compound; symmetry; case; functional; remark; result
Nb₃IrS₈ in bilayer form; -; -; ML-r²SCAN+rVV10; this method failed a lab check; interfacial work of separation 0.354 J/m2
ScNO₄(130) surface; Cmcm; -; an ML model of the study of adsorption in HSE06+D4 (starting from r²SCAN's structures); -; HSE06-D4 Ead of H 0.36 eV
MoC (101̄1) with a CoAl (110) overlayer; -; -; ML-r²SCAN+rVV10; this method failed a lab check; ideal work of separation (W_sep) 3.60 J/m2
GeSiAsP; I2₁2₁2₁; -; ML-r2SCAN; without LO-TO splitting; highest Γ-point phonon frequency 475 cm-1
crystalline Ru3Ta on amorphous Al2O3; -; -; ML-r2SCAN; a learned potential made the glass; work per unit area to separate the interface without relaxation 2.37 J/m2
Ta₃Te₂(311̄) surface; Pm; -; ML-r2SCAN; -; electron work function 3.99 eV
a-Te-Ge-In (40 at.% Ge and 10 at.% In, balance Te); -; -; ML-r²SCAN+rVV10; a learned potential made the glass; mass density (ρ) 5.61 g/cm^3
a-Nb₀.₈Sc₀.₂O₂.₃/GaN; -; -; ML-r²SCAN with hybrid band edges; "a learned potential made the glass; this method failed a lab check"; conduction band discontinuity ΔEc (positive if higher in Nb₀.₈Sc₀.₂O₂.₃) 0.95 eV
Ag₃AsSe₃ (112̄0) with a PtIn₂ (111) overlayer; -; -; ML-r²SCAN+rVV10 with HSE06 band edges; this method failed a lab check; n-SBH 0.92 eV
Hf7RuO16; P-1; (01-2) surface; ML-r2SCAN; -; specific surface energy 1.38 J/m2
Zr2Ag5ZnB2; P4/mbm; -; ML-r2SCAN; -; predicted bandgap 0.00 eV
BaSnO₃ (110) covered by Mo₂N (100), coincidence cell 3; -; -; ML-r²SCAN+rVV10; this method failed a lab check; separation work 2.35 J/m2
a-Al₀.₈Ti₀.₂O₁.₁₆N₀.₂₉/SiGe₃; -; -; ML-r²SCAN with hybrid band edges; "a learned potential made the glass; this method failed a lab check"; conduction band discontinuity ΔEc (positive if higher in Al₀.₈Ti₀.₂O₁.₁₆N₀.₂₉) 1.45 eV
BaAu₂O₄; I4₁/a; F_O; ML-r²SCAN with HSE06 band edges; further charges may be stable; (+/0) thermodynamic transition level above the valence band edge 1.80 eV
Li₃Al₄Tl₃As₂Se₉; P1̄; -; ML-r²SCAN and r²SCAN+rVV10; -; ε(0) 13.9
NdOsO₄; Pna2₁; -; ML-r2SCAN; -; compression modulus 172 GPa